The ML-estimated melting temperature of PtAs (P63/mmc) (room temperature) is 1397 K.
The ML-estimated melting temperature of Sr(HF2)2 (room temperature) is 609 K.